A fitted model's guesses:

Compound; Symmetry; Method; Estimated energy band gap [eV]
Li₂Ga₂Po₃S; C2; ML-HSE06; 1.66
Li8Mg8Sb7P; Cmc21; ML-HSE06; 1.69
CeU₂Te₃; Fm3̄m; ML-HSE06; 0.00
AgV₃O₈; P3̄m1; ML-HSE06; 1.91